Approximate values: calculated results with some random noise added.

Approximate hybrid DFT (HSE06) predicts the pairing energy for neutral defects (energy cost of separating the pair) for Te on As's site next to Te on As's site in CuAu-I ordered InGaAs2 (P-4m2, an ordered alloy) to be about -0.20 eV.
Applied to a carbon atom occupying an oxygen lattice site paired with a tin atom occupying an indium lattice site in c-diindium trioxide, approximate hybrid DFT (HSE06) gives the pairing energy for neutral defects (energy cost of separating the pair) as about 0.6 eV.
In the case of a boron atom occupying a gallium lattice site paired with a boron atom occupying a gallium lattice site in zinc-blende gallium monoarsenide (#216), the pairing energy for neutral defects (energy cost of separating the pair) from approximate hybrid DFT (HSE06) is 0.37 eV.
The pairing energy for neutral defects (energy cost of separating the pair) obtained with approximate hybrid DFT (HSE06) for an oxygen interstitial paired with an oxygen interstitial in α-aluminum(III) oxide (#167) is 0.54 eV.
The entry for a beryllium atom occupying a silicon lattice site paired with a vanadium atom occupying a silicon lattice site in 4H-carborundum records the approximate hybrid DFT (HSE06) pairing energy for neutral defects (energy cost of separating the pair) as about 0.95 eV.
The approximate hybrid DFT (HSE06) result for the pairing energy for neutral defects (energy cost of separating the pair) of a phosphorus atom occupying a silicon lattice site paired with a phosphorus atom occupying a silicon lattice site in alpha-quartz silicon(IV) oxide (#154) (remark: the host may rearrange around P_Si–P_Si(0)) is 2.73 eV.
Applied to Cl on O's site next to Mg on Cu's site in Cu2O (Pn-3m) (remark: Cl_O–Mg_Cu(0) can rearrange into a lower defect; Cl_O–Mg_Cu can rearrange into a lower defect), approximate hybrid DFT (HSE06) gives the pairing energy for neutral defects (energy cost of separating the pair) as about 1.6 eV.
Note on Cl on O's site next to Ga on Zr's site in monoclinic ZrO2 (P21/c): pairing energy for neutral defects (energy cost of separating the pair) with approximate hybrid DFT (HSE06) is 5.60 eV.
For the pairing energy for neutral defects (energy cost of separating the pair) of a hafnium–oxygen divacancy in monoclinic hafnium(IV) oxide (#14) (remark: the host may rearrange around v_Hf–v_O(0); the host may rearrange around v_Hf(0)), approximate hybrid DFT (HSE06) yields 5.9 eV.
According to approximate hybrid DFT (HSE06), the pairing energy for neutral defects (energy cost of separating the pair) for Ga on As's site next to interstitial H in zinc-blende GaAs (F-43m) equals about 1.92 eV.
Checked the approximate hybrid DFT (HSE06) pairing energy for neutral defects (energy cost of separating the pair) for Ag on Zn's site next to N on O's site in wurtzite ZnO (P63mc) and got 1.18 eV.
Approximate hybrid DFT (HSE06) puts the pairing energy for neutral defects (energy cost of separating the pair) for an aluminum atom occupying a silicon lattice site paired with an oxygen interstitial in 4H-carborundum at about 2.31 eV.
For the pairing energy for neutral defects (energy cost of separating the pair) for Sr on La's site next to interstitial H in hexagonal La2O3 (P-3m1), the approximate hybrid DFT (HSE06) value is about 4.61 eV.
Approximate hybrid DFT (HSE06) predicts the pairing energy for neutral defects (energy cost of separating the pair) for a magnesium atom occupying a gallium lattice site paired with a vacancy on the phosphorus sublattice in zinc-blende gallium monophosphide (remark: v_P can rearrange into a lower defect) to be about 2.5 eV.
In the case of a beryllium atom occupying a gallium lattice site paired with a silicon atom occupying a gallium lattice site in wurtzite gallium mononitride (#186), the pairing energy for neutral defects (energy cost of separating the pair) from approximate hybrid DFT (HSE06) is about 2.5 eV.
